Surrogate-model predictions

GaN, $\mathrm{Zn_{Ga}}$-$\mathrm{O_{i}}$ complex by ML-predicted DFT-HSE06 => binding energy (positive if they attract) (between neutral defects) 1.07 eV
HfZrO$_{4}$ in Pc, $\mathrm{Ga_{Hf}}$-$\mathrm{Li_{Hf}}$ complex, ordered alloy structure by ML-predicted DFT-HSE06 (remark: shallow levels aren't counted) => transition level above valence band (0/-1) 1.14 eV
sapphire (Al$_{2}$O$_{3}$), $\mathrm{S_{O}}$-$\mathrm{Zr_{Al}}$ complex by ML-predicted DFT-HSE06 => binding energy (positive if they attract) (Fermi level at the valence band's top) -1.08 eV
ZnO, $\mathrm{Cu_{i}}$-$\mathrm{Fe_{i}}$ complex by estimated DFT-HSE06 => binding energy (positive if they attract) (Cu_i(+1) + Fe_i(+1) → Cu_i–Fe_i(+2)) -0.19 eV
β-Ga$_{2}$O$_{3}$, $\mathrm{Ni_{i}}$ diffusion, net charge 0 by estimated DFT-HSE06 => migration barrier 0.39 eV
bulk 2H-WS$_{2}$, $\mathrm{Hf_{i}}$ diffusion, doubly positive by surrogate DFT-HSE06 => migration barrier 1.62 eV
AlN, $\mathrm{Cl_{N}}$-$\mathrm{H_{i}}$ complex by ML-estimated DFT-HSE06 => binding energy (positive if they attract) (Fermi level at mid-gap) 0.87 eV
monoclinic ZrO$_{2}$ in P2$_{1}$/c, $\mathrm{Ga_{O}}$-$\mathrm{Mg_{Zr}}$ complex by surrogate DFT-HSE06 => binding energy (positive if they attract) (Ga_O(+1) + Mg_Zr(-2) → Ga_O–Mg_Zr(-1)) 1.57 eV
hexagonal La$_{2}$O$_{3}$, $\mathrm{B_{La}}$-$\mathrm{F_{O}}$ complex by ML-estimated DFT-HSE06 (remark: shallow levels aren't counted) => transition level above valence band (+3/+2) 0.33 eV
tetragonal SrTiO$_{3}$, $\mathrm{I_{i}}$ diffusion, singly negative by estimated DFT-HSE06 => migration barrier 1.48 eV
4H-SiC, $\mathrm{B_{Si}}$-$\mathrm{Li_{i}}$ complex by ML-predicted DFT-HSE06 => binding energy (positive if they attract) (B_Si(-1) + Li_i(+1) → B_Si–Li_i(0)) 1.28 eV
rutile SnO2 in P42/mnm, Be on Sn's site next to Ca on Sn's site by estimated DFT-HSE06 => binding energy (positive if they attract) (Be_Sn(+1) + Ca_Sn(0) → Be_Sn–Ca_Sn(+1)) 1.82 eV
alpha-quartz GeO$_{2}$ in P3$_{1}$21, $\mathrm{La_{Ge}}$-$\mathrm{F_{i}}$ complex by ML-estimated DFT-HSE06 => binding energy (positive if they attract) (La_Ge(-1) + F_i(0) → La_Ge–F_i(-1)) 1.2 eV
diamond cubic Si in Fd-3m, interstitial Cl next to interstitial Li by estimated DFT-HSE06 (remark: shallow levels aren't counted) => transition level above valence band (+2/+1) 0.67 eV
diamond-cubic Ge in Fd-3m, S on Ge's site next to interstitial C by ML-DFT-HSE06 => binding energy (positive if they attract) (S_Ge(+1) + C_i(0) → S_Ge–C_i(+1)) 1.7 eV
alpha-quartz SiO$_{2}$, $\mathrm{Ga_{Si}}$-$\mathrm{Nb_{Si}}$ complex by estimated DFT-HSE06 => binding energy (positive if they attract) (Ga_Si(-1) + Nb_Si(0) → Ga_Si–Nb_Si(-1)) 0.11 eV
GaP, $\mathrm{K_{Ga}}$-$\mathrm{Na_{Ga}}$ complex by surrogate DFT-HSE06 (remark: shallow levels aren't counted) => transition level above valence band (-1/-2) 0.71 eV
baddeleyite-type HfO$_{2}$, $\mathrm{Cd_{Hf}}$-$\mathrm{Fe_{Hf}}$ complex by ML-DFT-HSE06 (remark: shallow levels aren't counted) => transition level above valence band (0/-1) 1.07 eV
ZnSe, $\mathrm{In_{Zn}}$-$\mathrm{V_{Zn}}$ complex by ML-predicted DFT-HSE06 => binding energy (positive if they attract) (Fermi level at the valence band's top) 0.25 eV
anatase TiO2 in I41/amd, interstitial Cl next to interstitial Cu by ML-estimated DFT-HSE06 (remark: shallow levels aren't counted) => transition level above valence band (+4/+3) 0.58 eV
Pt in Fm-3m, H migration by the vacancy mechanism, fcc, on Pt's site, paired with a vacancy of Pt by estimated DFT-r2SCAN => migration barrier 0.6 eV
zinc-blende GaAs, Br on As's site next to Mo on Ga's site by ML-predicted DFT-HSE06 (remark: shallow levels aren't counted) => transition level above valence band (0/-1) 1.29 eV
h-BN, Al on B's site next to Zn on B's site by estimated DFT-HSE06 (remark: shallow levels aren't counted) => transition level above valence band (+1/0) 0.52 eV
zinc-blende InP in F-43m, Ga on In's site next to Se on P's site by ML-predicted DFT-HSE06 => binding energy (positive if they attract) (Fermi level at the conduction band's bottom) -0.01 eV